Estimated by a model fitted to DFT

1. HfGe2 (010)/TaMoN (001): estimated r2SCAN+rVV10 work of separation 1.93 J/m²
2. NbPd3 (101)/Ag (111): estimated r2SCAN+rVV10 work of separation 2.77 J/m²
3. MgAl2C2 (10-11)/ZnO (10-10): estimated r2SCAN+rVV10 work of separation 1.84 J/m²
4. Pd4Se (110)/hexagonal Si3N4 (10-10): estimated r2SCAN+rVV10 (remark: this method failed a lab check: work of separation) work of separation 2.86 J/m²
5. Fe(110) on Mo-ended Mo2B(001) (CuAl2 structure): estimated r2SCAN+rVV10 (remark: this method has passed no lab check, and failed one on pairs that react) work of separation 5.01 J/m²
6. Ta3Al2C (110)/cubic ZrO2 (110): estimated r2SCAN+rVV10 (remark: this method failed a lab check: work of separation) work of separation 2.4 J/m²
7. CdF2 (111)/CsH (100): estimated r2SCAN+rVV10 work of separation 0.46 J/m²
8. Fd-3m LaRh2(100) on Fm-3m Pt(111): estimated r2SCAN+rVV10 work of separation 3.75 J/m²
9. BaAg2 (112)/Cu (100): estimated r2SCAN+rVV10 work of separation 2.08 J/m²
10. Pnma NiGe(001) on Cmcm ZrSi(010): estimated r2SCAN+rVV10 work of separation 2.34 J/m²
11. PaN (100)/monoclinic HfO2 (10-1): estimated r2SCAN+rVV10 (remark: this method failed a lab check: work of separation) work of separation 2.29 J/m²
12. CuAu3 (111)/Ti3Ge (101): estimated r2SCAN+rVV10 work of separation 3.38 J/m²